Estimates for ideal, clean interfaces

hexagonal Cr2AlC(10-10) deposited on tetragonal CuInSe2(101) by ML-estimated r2SCAN+rVV10 (remark: this method failed a lab check: work of separation) => work of separation per unit area 1.29 J m-2
Ti-terminated 312 MAX-type Ti3AlC2(0001)–Ir(111) interface by ML-estimated r2SCAN+rVV10 (remark: this method has passed no lab check, and failed one on pairs that react) => interface separation energy 6.04 J m-2